Surrogate-model predictions

alpha-Al<sub>2</sub>O<sub>3</sub> (R-3c), Zr replacing Al adjacent to Cr in an interstitial position (Zr<sub>Al</sub>–Cr<sub>i</sub>)
functional: surrogate HSE06
association energy (isolated defects minus complex) for (Zr<sub>Al</sub>-Cr<sub>i</sub>)<sup>••••</sup> from Zr<sub>Al</sub><sup>•</sup> + Cr<sub>i</sub><sup>•••</sup>: -1.18 eV